| Crystal | Space group | Method | Result |
|---|---|---|---|
| La3Y3Ga6NiAg | C2/m | ML-DFT-r2SCAN | unscreened plasma frequency 2.12 eV |
| Pt3GeSe5 | P21/m | ML-r2SCAN+rVV10 | unscreened plasma frequency 2.25 eV |
| Sc2Co5Ge4 | C2 | ML-DFT-r2SCAN | unscreened plasma frequency 1.79 eV |
| ScMg2Au3 | P4/mmm | ML-DFT-r2SCAN | Drude plasma frequency calculated with r2SCAN 6.46 eV |
| Pd2SiSb | P21/m | ML-DFT-r2SCAN | unscreened plasma frequency 5.16 eV |
| CaAu8Sn2 | Immm | ML-DFT-r2SCAN | unscreened plasma frequency 5.12 eV |
| trinickel nitride | Pnma | ML-DFT-r2SCAN | unscreened plasma frequency 2.76 eV |
| Mg4In7Ga3Au5 | Immm | ML-DFT-r2SCAN | unscreened plasma frequency 5.59 eV |